# Values estimated by a neural network

## ScTi3N4 (space group Cmmm)
ML-r2SCAN, quasi-harmonic to first order results
mean linear thermal expansion coefficient at 300 K from r2SCAN: 7 ppm/°C

## glassy indium germanium tungsten oxide (In<sub>0.46</sub>Ge<sub>0.39</sub>W<sub>0.15</sub>O<sub>1.92</sub>)
ML-r2SCAN with HSE06's shift results
remark: a learned potential made the glass; this method failed a lab check
predicted Tauc gap: 3.7 eV

## tetragonal Sr<sub>4</sub>Mn<sub>3</sub>Ag (space group P4/mmm, No. 123)
ML-DFT (r2SCAN) results
plasma frequency: 2.5 eV

## tetragonal Co<sub>9</sub>Zn<sub>2</sub>Al (space group P4/mmm, No. 123)
ML-DFT (r2SCAN) results
bulk modulus: 179 GPa

## In<sub>x</sub>Ga<sub>1−x</sub>As (x = 0.8125)/In<sub>x</sub>Al<sub>1−x</sub>P (x = 0.75) heterojunction (substrate: InAs(001))
ML-HSE06 + spin-orbit coupling results
remark: this method failed a lab check
barrier height for electrons going from In<sub>0.8125</sub>Ga<sub>0.1875</sub>As to In<sub>0.75</sub>Al<sub>0.25</sub>P: 0.7 eV

## Ca3Ce2Ta2O12 (space group P-1)
ML-DFT (r2SCAN) results
ε(0): 36

## monolayer MoSSe (S side down) in contact with Au(100)
ML-r2SCAN+rVV10 with HSE06 band edges results
remark: this method failed a lab check
Φ<sub>Bn</sub>: 0.5 eV

## orthorhombic K<sub>4</sub>CrCu<sub>3</sub>AuO<sub>8</sub> (space group Cmc2<sub>1</sub>, No. 36)
ML-r2SCAN+U results
shear modulus G: 16 GPa

## crystalline MoTiN<sub>2</sub> on a-HfO<sub>2</sub>
ML-DFT (r2SCAN) results
remark: a learned potential made the glass
unrelaxed interfacial separation energy per unit area: 2.0 J m⁻²

## tetragonal WCrB<sub>2</sub>(112) surface (space group I4<sub>1</sub>md, No. 109)
ML-DFT (r2SCAN) results
surface energy per unit area: 2.8 J m⁻²

## orthorhombic Bi<sub>2</sub>Se<sub>3</sub> (space group Pnma, No. 62), titanium dopant on a bismuth site
ML-r2SCAN+rVV10 with HSE06 band edges results
remark: further charges may be stable
(+1/0) thermodynamic transition level above the valence band edge: 1.0 eV

## a-SiO<sub>2</sub>/a-HfO<sub>2</sub> interface with B–U oxide interlayer (cation ratio 50:50)
ML-DFT (r2SCAN) results
remark: a learned potential made the glass; this method failed a lab check; the HfO2 is largely crystalline
threshold voltage shift ΔV<sub>th</sub>: -0.28 V

## amorphous Si66Al28Y6 oxynitride with 13% N
an ML model of a learned potential results
ρ: 2.7 g cm⁻³

## monoclinic MgSeO<sub>4</sub>·H<sub>2</sub>O (space group C2/c, No. 15)
ML-DFT (r2SCAN) results
hole eff. mass: 4 m0

## TiCr<sub>2</sub> on top of AlP(110)
ML-DFT (r2SCAN) results
specific interface energy γ<sub>i</sub>: 0.6 J m⁻²

## Cs2SbO4 (space group Pnma)
ML-r2SCAN+rVV10 results
formation enthalpy: -1.5 eV atom⁻¹